Estimates from a network trained on simulations (not simulated directly).

Q: What does ML-r²SCAN+U+rVV10 give for zincospiroffite (Zn2Te3O8)?
A: The predicted energy gap is 3.92 eV.

Task: estimate the ML-DFT (r2SCAN) result for Li4Sc3SbS8 (R-3m).
Answer: electron effective mass 0.77 m_e

Task: estimate the ML-r²SCAN+rVV10 result for amorphous Se54As19Te15Ge12 (remark: a learned potential made the glass).
Answer: elastic modulus 15.2 GPa

Task: estimate the ML-DFT (r2SCAN) result for the neutral Sr vacancy in strontium magnesium silicide (SrMgSi) (P4/nmm) (μ_Sr at the Sr-rich limit).
Answer: formation enthalpy 2.60 eV

Task: estimate the ML-DFT (r2SCAN) result for Sc2Ni3Au intermetallic (P1).
Answer: electron-phonon resistivity at 300 K 29.0 uOhm cm

Task: estimate the ML-r²SCAN+rVV10 result for amorphous Se74Ti18S8 (remark: a learned potential made the glass).
Answer: elastic modulus 19.0 GPa

Task: estimate the ML-r²SCAN with HSE06 band edges result for ErH2 on ZnO(10-10) (remark: this method failed a lab check; 4f levels left out).
Answer: barrier height Φ_Bn -0.26 eV

Q: What does ML-r²SCAN+rVV10 give for amorphous TiO2/Al2O3-doped HfO2 (8.5 mol% TiO2 and 5.8 mol% Al2O3) (remark: a learned potential made the glass)?
A: The ρ is 8.59 g cm⁻³.

Q: What does ML-r²SCAN+rVV10 give for Hg3TeSI2 (P1)?
A: The predicted energy gap is 1.62 eV.

Q: What does ML-DFT (r2SCAN) give for the (01-12) surface of Y2CuAl3 intermetallic (R-3m)?
A: The work function is 3.42 eV.

Task: estimate the ML-DFT (r2SCAN) result for yttrium aluminum sulfide (Y2AlS) (Cmcm).
Answer: unscreened plasma frequency 3.10 eV

Task: estimate the ML-r²SCAN+rVV10 result for Rb6Po2Te (Immm).
Answer: electron effective mass 0.28 m_e

Task: estimate the ML model of a dielectric-dependent hybrid with spin–orbit coupling result for PbTiO3/Sr0.5Pb0.5ZrO3 on Ca0.5Pb0.5SnO3(001) (remark: this method failed a lab check).
Answer: valence band offset of PbTiO3 with respect to Sr0.5Pb0.5ZrO3 0.10 eV

Task: estimate the ML-hybrid DFT (HSE06) result for BaSiN2 (I-42d).
Answer: predicted energy gap 3.93 eV

Q: What does ML-r²SCAN+rVV10 give for cubic KZnF3 (100) with an orthorhombic Hf3AlN (010) overlayer (remark: this method failed a lab check)?
A: The ideal work of separation is 2.85 J/m^2.

Task: estimate the ML-DFT (r2SCAN) result for lutetium indium silver oxide (Lu3InAg4O8) (C2) (temperature: 300).
Answer: average lattice thermal conductivity κ_L at 300 K without isotope scattering (Boltzmann transport equation, r2SCAN) 6.6 W/m·K

Q: What does ML-r²SCAN+U give for Cu2In intermetallic (C2/m)?
A: The shear modulus is 37.9 GPa.

Q: What does ML-DFT (r2SCAN) give for rhodium oxide (Rh3O8) (Imm2)?
A: The unscreened plasma frequency is 1.78 eV.

Task: estimate the ML-DFT (r2SCAN) result for the (1 1 2) surface of molybdenum nickel boride (Immm).
Answer: r2SCAN-calculated oxygen adsorption energy ΔE_O -1.40 eV

Task: estimate the ML-DFT (r2SCAN) result for the neutral Pd vacancy in EuPdBi intermetallic (Pnma) (μ_Pd at the Pd-rich limit).
Answer: formation enthalpy 1.00 eV

Task: estimate the ML-DFT (r2SCAN) result for amorphous Co61Si20Bi19 (remark: a learned potential made the glass; the modulus is about 15% above a fully relaxed glass's).
Answer: elastic modulus 92 GPa

Task: estimate the ML-DFT (r2SCAN) result for Pt3Y on a ZrO2 substrate (remark: a learned potential made the glass).
Answer: unrelaxed work of separation 2.55 J/m^2

Task: estimate the ML model of a dielectric-dependent hybrid with spin–orbit coupling result for a SrTi0.5Zr0.5O3/KSb0.25Nb0.75O3 heterostructure, (001) orientation, at the in-plane lattice constant of La0.5Bi0.5Al0.5Sc0.5O3 (remark: this method failed a lab check).
Answer: conduction band offset of KNb0.75Sb0.25O3 with respect to SrZr0.5Ti0.5O3 -1.47 eV

Task: estimate the ML-hybrid DFT (HSE06) result for barium vanadium ruthenium oxide (Ba12VRu3O20) (P1).
Answer: predicted energy gap 1.48 eV

Task: estimate the ML-DFT (r2SCAN) result for the neutral Se vacancy in Li2InBSe4 (I-4) (μ_Se at the Se-rich limit).
Answer: formation enthalpy 2.42 eV

Q: What does ML-DFT (r2SCAN) give for a neutral O vacancy in ZrNb3O6 (R-3) (O-rich)?
A: The formation enthalpy is 6.06 eV.

Task: estimate the ML-hybrid DFT (HSE06) result for amorphous SiO2-MgO-Sc2O3-Y2O3 (36.6 mol% MgO, 15.9 mol% Sc2O3 and 6.1 mol% Y2O3, balance SiO2) (remark: a learned potential made the glass).
Answer: predicted band gap including tail states 5.49 eV

Q: What does ML-r²SCAN+rVV10 give for the neutral Se vacancy in LiPaSeS2 (P21/m) (μ_Se at the Se-rich limit)?
A: The formation enthalpy is 2.78 eV.

Task: estimate the ML-DFT (PBEsol) result for the (011) surface of BaSrSn (Pnma).
Answer: surface energy σ 0.56 J/m^2

Q: What does ML-r²SCAN+U and HSE06 give for FeRhO2(SO4) (P-1)?
A: The ion-clamped dielectric constant is 4.76.

Task: estimate the ML-hybrid DFT (HSE06) result for AgScSeS (P3m1).
Answer: ion-clamped dielectric constant 7.38

Task: estimate the ML-DFT (r2SCAN) result for MgTi2Se4 (C2/m).
Answer: unscreened plasma frequency 0.93 eV